Learned estimates of DFT results:

Formula & Space group & Method & R at λ = 633 nm [%] \\
\hline
Mg₂ZnIn₄GaAg₂ & I4̄m2, tetragonal & ML-r2SCAN & 78.3 \\